1. CuCa2Ge2O7 (space group #113), vacancy-mediated Ca self-diffusion, ion charge: 2, path: the easiest: ML-HSE06 on a learned potential's paths E_mig 0.9 eV
2. InTm2Na3Se6 (space group #12), Mn dopant on an In site: ML-DD-RSH-CAM (remark: further charges may be stable; 4f levels left out) (0/-) acceptor level above the valence band 0.7 eV
3. In2Ta3N (space group #213): ML-r²SCAN average linear thermal expansivity at T = 300 K 8 ppm/K
4. CaLuYO4 (space group Pmm2): ML-r²SCAN formation energy from the elements -3.6 eV per atom